Learned estimates of DFT results for possibly hypothetical materials (not simulated directly).

Cs (100) (Im-3m) on a Bi2O2Se (103) (I4/mmm) substrate by ML-r2SCAN+rVV10 (remark: this method failed a lab check) -> work of separation per unit area 0.80 J/m^2